Estimates, from a fitted model

Table. ML-estimated electrical resistivity [μΩ cm].
Pd5Ir2 | 10.8
Mn2 Sm1 Sn2 | 138
Yb(MgGe)2 | 88
Zn3Bi2 [P-3m1] | 450
GdAl$_{1.14}$Si$_{0.86}$ | 57
Bi2 Fe2 Ho1 | 165
NiRhO2 [R-3m] | 9.1
C4 Hf1 N1 Ta1 Zr1 | 65